{"formula": "R3m NiS(10-11) on P21/c TlAsS2(001)", "xc": "ML-r2SCAN+rVV10", "closest atomic contact across the interface [Å]": 2.2}
{"formula": "Fm-3m Au(110)/Pnma CaSnO3(100)", "xc": "ML-r2SCAN+rVV10", "closest atomic contact across the interface [Å]": 2.1}
{"formula": "Fd-3m LuIr2(111)/I-42d CuGaSe2(101)", "xc": "ML-r2SCAN+rVV10", "closest atomic contact across the interface [Å]": 2.4}
{"formula": "Fd-3m C(110) on Pnnm In4Te3(010)", "xc": "ML-r2SCAN+rVV10", "closest atomic contact across the interface [Å]": 2.2}
{"formula": "Im-3m Na(111)/P42/ncm AuBr(001)", "xc": "ML-r2SCAN+rVV10", "closest atomic contact across the interface [Å]": 2.8}
{"formula": "P4/mbm YB4(110)/I4/mmm SrGa4(103)", "xc": "ML-r2SCAN+rVV10", "closest atomic contact across the interface [Å]": 2.2}
{"formula": "Fm-3m DyH2(111)/P63/mmc Li3P(10-11)", "xc": "ML-r2SCAN+rVV10", "closest atomic contact across the interface [Å]": 1.8}
{"formula": "R-3m CuAlO2(01-12) on C2/m Al2O3(100)", "xc": "ML-r2SCAN+rVV10", "closest atomic contact across the interface [Å]": 1.9}
{"formula": "P4/mmm MnIr(112)/R-3c PrAlO3(10-14)", "xc": "ML-r2SCAN+rVV10", "closest atomic contact across the interface [Å]": 1.9}
{"formula": "P4/nmm PrOBr(001)/I41/amd YSi2(001), coincidence cell 3", "xc": "ML-r2SCAN+rVV10", "closest atomic contact across the interface [Å]": 3.2}
{"formula": "F-43m AlP(100)/Fm-3m LaP(100)", "xc": "ML-r2SCAN+rVV10", "closest atomic contact across the interface [Å]": 2.3}
{"formula": "Pm-3m TmAu(100) on P-3m1 Hf2N2S(01-11)", "xc": "ML-r2SCAN+rVV10", "closest atomic contact across the interface [Å]": 2.2}